Estimates from a network trained on simulations for possibly hypothetical materials (not calculations):

Q: What does ML-r²SCAN shifted to the HSE06 gap give for Sc(TeS3)F (Pnna)?
A: The ideal solar cell efficiency η (thickness L = 0.5 μm, direct absorption) is 17 %.

Task: estimate the ML-r²SCAN shifted to the HSE06 gap + spin-orbit coupling result for Rb3TaS3Se (R3m).
Answer: ideal solar cell efficiency η (thickness L = 0.5 μm, direct absorption) 1 %

Q: What does ML-r²SCAN+rVV10 shifted to the HSE06 gap give for K2AgCaCl5 (Cmc21)?
A: The ideal solar cell efficiency η (thickness L = 0.5 μm, direct absorption) is 0 %.

Q: What does ML-r²SCAN+rVV10 shifted to the HSE06 gap give for SrBaSb₂Se₆ (P2₁/c, monoclinic)?
A: The ideal solar cell efficiency η (thickness L = 0.5 μm, direct absorption) is 23 %.